Machine-learning estimates, not calculations

crystal, functional, remark, W_sep [J m⁻²]
ZnIn₂Te₄(100) [I4̄]/PrOI(001) [P4/nmm] interface, ML-predicted r2SCAN+rVV10, -, 0.1
CoPt(100) [P4/mmm]/RbCaF₃(110) [Pm3̄m] interface, ML-predicted r2SCAN+rVV10, this method failed a lab check: work of separation, 0.9
Nb₂GaC(0001) [P6₃/mmc]/LaSeF(101̄2) [P6₃/mmc] interface, ML-predicted r2SCAN+rVV10, this method failed a lab check: work of separation, 2
CdCl₂(0001) [R3̄m]/InSb(110) [F4̄3m] interface, ML-predicted r2SCAN+rVV10, -, 0.2
Pm-3m FeCo(110) on Cmc21 Ca3Ti2O7(100), ML-predicted r2SCAN+rVV10, this method failed a lab check: work of separation, 1
MoSi₂(001) [I4/mmm]/Nb(111) [Im3̄m] interface, ML-predicted r2SCAN+rVV10, -, 4.5
LaZn(111) [Pm3̄m]/Ti₂O₃(112̄0) [R3̄c] interface, ML-predicted r2SCAN+rVV10, -, 1.6
CoSi(111) [P2₁3]/W(100) [Im3̄m] interface, ML-predicted r2SCAN+rVV10, -, 5.3